Machine-learning estimates for possibly hypothetical materials (not first-principles results):

ML-r2SCAN+rVV10 shifted to the HSE06 gap run on K2MgGeSe4 (R3) finished: efficiency of an ideal solar cell 0.5 μm thick by direct absorption = 3.4 %